Machine-learning estimates, not calculations

{"formula": "Cr3Si(110) (Pm-3n) with a Ho(0001) (P63/mmc) overlayer", "xc": "surrogate r2SCAN+rVV10", "work of interfacial separation [J/m2]": 4.1}
{"formula": "V3Si(110) (Pm-3n) with a W(100) (Im-3m) overlayer", "xc": "surrogate r2SCAN+rVV10", "work of interfacial separation [J/m2]": 5.8}
{"formula": "CuInO2(11-20) (R-3m) with a Pd2Si(10-10) (P-62m) overlayer", "xc": "surrogate r2SCAN+rVV10", "remark": "this method failed a lab check: work of separation", "work of interfacial separation [J/m2]": 1.6}
{"formula": "LaPd3(100) (Pm-3m) with a SrAg5(0001) (P6/mmm) overlayer", "xc": "surrogate r2SCAN+rVV10", "work of interfacial separation [J/m2]": 2.8}